Formula	Symmetry	Case	Theory	Remark	Result
NbN(100)/single-layer WSi2N4 contact	-	-	ML-r2SCAN+rVV10	-	work of adhesion W_adh for rigid separation 0.57 J m⁻²
BaAl2(P2O7)2	P-1, no. 2	Cl_O, under the most favorable growth conditions for the defect	ML-r2SCAN with HSE06 band edges	further charges may be stable	formation energy with the Fermi level at midgap 2.36 eV
copper aluminum fluoride (CuAlF6)	R-3, no. 148	-	ML-r2SCAN+U	-	effective mass (holes) 10.4 mₑ
nickel zinc oxide (Ni4ZnO5)	I4, no. 79	-	ML-DFT (r2SCAN)	-	r2SCAN electronic dielectric constant 5.51